Learned estimates of DFT results for real and hypothetical materials (not calculations).

We ran ML-r2SCAN with HSE06 band edges on YGe deposited on GaAs(110) (remark: this method failed a lab check) and found that its electron barrier is 0.5 eV.